formula & space group & method & ε″ (interband, 2 eV) \\
\hline
InRhAl & I4mm, no. 107 & ML-r2SCAN & 14.1 \\